Surrogate-model predictions

Task: estimate the ML-r2SCAN+rVV10 result for cubic PrCd(110)/orthorhombic GeSe(100) (remark: this method failed a lab check: work of separation).
Answer: ideal work of separation 1.45 J/m2

Q: What does ML-r2SCAN+rVV10 give for monoclinic LuNbO₄(110)/cubic LiCl(100)?
A: The ideal work of separation is 0.65 J/m2.

Q: What does ML-r2SCAN+rVV10 give for rhombohedral Ni₃S₂(011̄2)/cubic Cu₃VSe₄(110) (remark: this method failed a lab check: work of separation)?
A: The ideal work of separation is 1.4 J/m2.

Q: What does ML-r2SCAN+rVV10 give for cubic Nb(100)/monoclinic MoO₂(101̄)?
A: The ideal work of separation is 3.21 J/m2.

Task: estimate the ML-r2SCAN+rVV10 result for orthorhombic NbB(010)/tetragonal MgSb₂O₆(100) (remark: this method failed a lab check: work of separation).
Answer: ideal work of separation 3.96 J/m2

Task: estimate the ML-r2SCAN+rVV10 result for rhombohedral Ca₂PI(101̄4)/tetragonal MgF₂(100).
Answer: ideal work of separation 0.45 J/m2

Task: estimate the ML-r2SCAN+rVV10 result for tetragonal Pt₃Ge(112)/cubic YPt₂(110).
Answer: ideal work of separation 4.23 J/m2

Q: What does ML-r2SCAN+rVV10 give for cubic AlSb(110)/rhombohedral CdCN₂(011̄2)?
A: The ideal work of separation is 0.57 J/m2.

Q: What does ML-r2SCAN+rVV10 give for hexagonal VB₂(101̄2)/tetragonal BaO₂(110) (remark: this method failed a lab check: work of separation)?
A: The ideal work of separation is 3.49 J/m2.

Q: What does ML-r2SCAN+rVV10 give for monoclinic Cu₆Sn₅(110)/tetragonal Ta₂Ni(110)?
A: The ideal work of separation is 4.06 J/m2.

Task: estimate the ML-r2SCAN+rVV10 result for tetragonal Co₂B(101)/cubic HoAuSn(110) (remark: this method failed a lab check: work of separation).
Answer: ideal work of separation 3.13 J/m2

Task: estimate the ML-r2SCAN+rVV10 result for tetragonal ZrH₂(101)/cubic Co(110).
Answer: ideal work of separation 3.13 J/m2

Q: What does ML-r2SCAN+rVV10 give for TaN(112̄0) (P6̄m2)/tetragonal Mo₅Ge₃(110)?
A: The ideal work of separation is 3.67 J/m2.

Task: estimate the ML-r2SCAN+rVV10 result for cubic CdS(110)/tetragonal LaCuOS(102).
Answer: ideal work of separation 0.83 J/m2

Task: estimate the ML-r2SCAN+rVV10 result for tetragonal MnPd(110)/W(110) (Im3̄m).
Answer: ideal work of separation 4.24 J/m2

Q: What does ML-r2SCAN+rVV10 give for tetragonal SnO(001)/cubic K₃AuO(110)?
A: The ideal work of separation is 0.26 J/m2.

Q: What does ML-r2SCAN+rVV10 give for cubic ZnS(110)/orthorhombic CsO(011)?
A: The ideal work of separation is 0.26 J/m2.

Q: What does ML-r2SCAN+rVV10 give for P63/mmc Be(0001) on Fd-3m Ti2C(100)?
A: The ideal work of separation is 3.08 J/m2.

Task: estimate the ML-r2SCAN+rVV10 result for rhombohedral MoB₂(101̄4)/tetragonal NbAs(001).
Answer: ideal work of separation 3.96 J/m2

Task: estimate the ML-r2SCAN+rVV10 result for tetragonal In(001)/hexagonal ThNi₂(101̄0).
Answer: ideal work of separation 3.14 J/m2

Q: What does ML-r2SCAN+rVV10 give for cubic Al(100)/trigonal Sc₂C(0001)?
A: The ideal work of separation is 2.87 J/m2.

Q: What does ML-r2SCAN+rVV10 give for trigonal ZrTe₂(0001)/trigonal Nd₂O₃(011̄1) (remark: this method failed a lab check: work of separation)?
A: The ideal work of separation is 0.52 J/m2.

Task: estimate the ML-r2SCAN+rVV10 result for P213 CoSi(100) on I4/mcm CuAl2(211).
Answer: ideal work of separation 3.02 J/m2

Q: What does ML-r2SCAN+rVV10 give for P63/mmc Re(0001) on I4/mcm W5Si3(101)?
A: The ideal work of separation is 5.14 J/m2.